Estimates, from a fitted model

Columns: ML-estimated band gap energy [eV]; ML-estimated highest phonon frequency [cm⁻¹]; ML-estimated thermal conductivity k [W/mK]; ML-estimated coefficient of thermal expansion [10⁻⁶/K]
Tm2ZnO4, 4.68 660 4.9 8.2
Sb2Se1.6S1.4, 1.34 290 1.0 19.0
rhombohedral Ag3As0.73Sb0.27S3 (#161), 2.01 360 0.29 17.5
Ba2.25Ca0.75YRu2O9, 0.78 770 1.7 10.1
Pb0.07Cu0.93I2, 1.34 180 1.0 21.3
Fe0.92Al0.1Se, 0.76 350 2.5 15.0
NaAlSnS4, 2.88 460 1.5 15.7
InSb0.21As0.79, 0.21 220 7.8 4.7
Ca3CoON2, 1.29 770 3.6 13.9
Ba2ScNb0.5Sb0.5O6, 3.79 800 3.4 8.3
In3W(BrO2)3, 3.15 850 1.7 15.9
Pt0.96Pd0.04Br3, 0.92 250 1.2 27.5
Tm0.02RbCa0.98Cl3, 7.78 270 1.5 29.5
Er3TlTe2S3, 1.66 280 1.2 12.3
Ce3MoO6Br3, 2.39 750 1.6 13.5
Mg0.99Cd0.01I2, 4.93 260 1.4 29.1
Ca2TbIrI6, 1.84 210 0.58 22.0
Li3Ta0.75Nb0.25O4, 4.50 820 2.0 20.4
SrCaRh2O5, 1.41 640 2.8 11.0
CdH4C3OIN3, 3.77 3300 1.1 23.2
monoclinic K3Tb3P4S16 (#15), 2.99 570 1.2 19.0
cubic Sr2HoSbO6 (#225), 4.14 770 2.9 8.0
ZnAgAsSe3, 1.53 270 0.49 12.3
In0.66Mn0.34N, 1.00 630 14 7.8
AlTe, 2.08 410 7.9 16.2
Tl4BaI6, 2.79 94 0.27 32.4
In0.06MoPb2O4.94, 3.91 910 1.2 26.3
Eu0.75Sr0.25Cu2GeSe4, 1.80 280 0.9 11.9
Na2Al2Bi3F17, 5.21 610 1.0 18.0
monoclinic Sr3O2FCl (#12), 5.69 470 2.0 17.1
ScSbNi0.05Pd0.95, 0.23 230 5.0 11.6
Na2ZnSi0.6Ge1.4Se6, 2.48 430 0.9 15.5